Surrogate-model predictions

InGaZnO4 in P2/m, La atom occupying a Ga site beside an Al atom occupying a Ga site, an ordered alloy by ML-HSE06 -> binding energy (Fermi level at mid-gap) 0.08 eV
zinc-blende InP, boron substituting for indium paired with sodium substituting for indium by surrogate HSE06 -> binding energy (positive if they attract) (between neutral defects) 0.43 eV
m-HfO2, Na atom at an interstitial site beside Al on the Hf site by ML-HSE06 -> binding energy at E_F = the host's own trapped hole's level 0.47 eV
bulk 2H-MoS2, one Na atom in an interstitial position and a single S vacancy on neighbouring sites by ML-predicted HSE06 -> binding energy when E_F lies at the valence band's top 0.32 eV